# Approximate values from a learned model for possibly hypothetical materials (not simulated directly)

Crystal  Symmetry  Functional  Result
ordered Cd₀.₅Zn₀.₅SiAs₂  I-4  ML-HSE06, on the structure from r2SCAN  ion-clamped dielectric constant from the HSE06 hybrid functional 10
Li₂RuF₆  P321  ML-hybrid DFT (HSE06)  optical dielectric constant 2.4